A fitted model's guesses for materials that may not exist:

BaCr8H48Na8Sr7 (Ima2)
functional: ML-r²SCAN shifted to the HSE06 gap
efficiency of an ideal solar cell 0.5 μm thick by direct absorption: 0.1 %

Br8H2UY (P-1)
functional: ML-r²SCAN+rVV10 shifted to the HSE06 gap
efficiency of an ideal solar cell 0.5 μm thick by direct absorption: 3.5 %

TmAgS2 (I41md)
functional: ML-r²SCAN shifted to the HSE06 gap + SOC
efficiency of an ideal solar cell 0.5 μm thick by direct absorption: 3.5 %

C4H14Al2N2O10P2 (P2_1/c)
functional: ML-r²SCAN+rVV10 shifted to the HSE06 gap
efficiency of an ideal solar cell 0.5 μm thick by direct absorption: 0.0 %

CsIn7TcRh7F50 (R-3m)
functional: ML-r²SCAN shifted to the HSE06 gap
efficiency of an ideal solar cell 0.5 μm thick by direct absorption: 13.4 %

In2ScCuBr6 (Fm-3m)
functional: ML-r²SCAN+rVV10 shifted to the HSE06 gap
efficiency of an ideal solar cell 0.5 μm thick by direct absorption: 2.3 %

F6Ga2Zn (P2_1/c)
functional: ML-r²SCAN+rVV10 shifted to the HSE06 gap
efficiency of an ideal solar cell 0.5 μm thick by direct absorption: 0.0 %

Cl6Cs2LiSc (Fm-3m)
functional: ML-r²SCAN+rVV10 shifted to the HSE06 gap
efficiency of an ideal solar cell 0.5 μm thick by direct absorption: 0.0 %

F3Ta (Pm-3m)
functional: ML-r²SCAN+U shifted to the HSE06 gap
efficiency of an ideal solar cell 0.5 μm thick by direct absorption: 8.2 %

RbLiNpTe3 (I41/a)
functional: ML-r²SCAN+rVV10 shifted to the HSE06 gap
efficiency of an ideal solar cell 0.5 μm thick by direct absorption: 28.3 %

AgCsF4Rb2 (Cmcm)
functional: ML-r²SCAN shifted to the HSE06 gap
efficiency of an ideal solar cell 0.5 μm thick by direct absorption: 0.0 %

As2K2S6 (Pc)
functional: ML-r²SCAN+rVV10 shifted to the HSE06 gap
efficiency of an ideal solar cell 0.5 μm thick by direct absorption: 6.3 %

Al5NaSe8 (P1)
functional: ML-r²SCAN shifted to the HSE06 gap
efficiency of an ideal solar cell 0.5 μm thick by direct absorption: 1.0 %

Cu8GeSe6 (Pmn21)
functional: ML-r²SCAN shifted to the HSE06 gap
efficiency of an ideal solar cell 0.5 μm thick by direct absorption: 29.9 %

O14ScTi4Y3 (C2/c)
functional: ML-r²SCAN shifted to the HSE06 gap
efficiency of an ideal solar cell 0.5 μm thick by direct absorption: 0.0 %

C2Na2O6Ra (R-3m)
functional: ML-r²SCAN shifted to the HSE06 gap
efficiency of an ideal solar cell 0.5 μm thick by direct absorption: 0.0 %

RbCeCuS3 (Cmcm)
functional: ML-r²SCAN+rVV10 shifted to the HSE06 gap
efficiency of an ideal solar cell 0.5 μm thick by direct absorption: 19.8 %

CaMn3O10 (P1)
functional: ML-r²SCAN+U+rVV10 shifted to the HSE06 gap
efficiency of an ideal solar cell 0.5 μm thick by direct absorption: 7.3 %

AsCs2F6K (Fm-3m)
functional: ML-r²SCAN shifted to the HSE06 gap
efficiency of an ideal solar cell 0.5 μm thick by direct absorption: 0.0 %

(C12H10O4P2)Br2 (P4/mmm)
functional: ML-r²SCAN+rVV10 shifted to the HSE06 gap
efficiency of an ideal solar cell 0.5 μm thick by direct absorption: 0.4 %

FMgNaS (P-1)
functional: ML-r²SCAN shifted to the HSE06 gap
efficiency of an ideal solar cell 0.5 μm thick by direct absorption: 0.0 %

C11H19Cl2NO3IS2 (P-1)
functional: ML-r²SCAN+rVV10 shifted to the HSE06 gap
efficiency of an ideal solar cell 0.5 μm thick by direct absorption: 0.4 %

CaO12P4Sm (P2_1/c)
functional: ML-r²SCAN shifted to the HSE06 gap
efficiency of an ideal solar cell 0.5 μm thick by direct absorption: 0.5 %

AuIn5Te8 (C2)
functional: ML-r²SCAN+rVV10 shifted to the HSE06 gap
efficiency of an ideal solar cell 0.5 μm thick by direct absorption: 22.8 %